Rough figures, taken from calculations and perturbed at random

At the approximate HSE level, F on O's site next to N on O's site in MgO (Fm-3m) shows a binding energy (positive if they attract) (between neutral defects) of 4.61 eV.
At the approximate HSE level, the hydrogen interstitial paired with the silicon vacancy in 4H-CSi (No. 186) (remark: v_Si–H_i can rearrange into a lower defect; v_Si can rearrange into a lower defect) shows a binding energy (positive if they attract) (between neutral defects) of 4.87 eV.